Estimates, from a fitted model

For each compound: ML-estimated electrical resistivity [microhm-centimetres]; ML-estimated enthalpy of formation ΔH_f [eV per atom]; ML-estimated Debye temperature [kelvin]; ML-estimated atomic volume Ω [Å³]
Pd0.9Pb2.1: 43.2 -0.22 150 23.5
CeZr6Sn6: 93 -0.71 310 23.2
TiTe0.6S1.4: 230 -1.27 260 21.6
ZnRhO2: 21.5 -1.23 390 11.33
NaAl0.985Mg0.015Si: 1868 -0.20 370 21.3
NdNi4Se: 65 -0.54 320 14.98
SrGePd2: 27.0 -0.73 220 21.2
Ta0.2Nb0.8C0.964: 37.3 -0.73 730 11.01
Fe3CoN: 98 -0.08 370 10.76
Sc0.26Pb2.74: 57 -0.13 100 29.2
Zr2PO2: 104 -2.87 480 14.31
RbEu(FeP)4: 120 -0.72 340 17.79
Ni2GeS: 50.0 -0.40 330 13.73
Ir0.1O4Ru0.9Sr2: 137 -2.40 430 13.67
Ga3Hf3Ta2 (space group P6_3/mcm, No. 193): 97 -0.48 300 18.25
NaIn0.99Cd0.01Ge: 520 -0.21 200 25.0
ScInCo2 (space group Fm-3m, No. 225): 25.7 -0.34 410 14.96
CeOs2I2 (space group I4/mmm): 169 -0.59 130 27.0
NdRh2P2: 63 -1.16 360 16.07
Pr5Mg2C5: 142 -0.36 290 19.71
MnCuBi: 78 0.02 190 20.3
Zn12Co: 15.7 -0.09 320 14.34
Nd4AgPd: 134 -0.40 160 28.0
YZn13: 16.1 -0.21 370 15.70